Machine-learning estimates, not calculations

surrogate r²SCAN+rVV10 predicts that Ta2C(0001) (anti-CdI2 structure) with a Tl(0001) overlayer (remark: this method has passed no lab check, and failed one on pairs that react) has an ideal work of separation of 2.28 J/m².
surrogate r²SCAN+rVV10 gives monoclinic BiVO4(010) on a BaSe3(001) substrate an ideal work of separation of 0.46 J/m².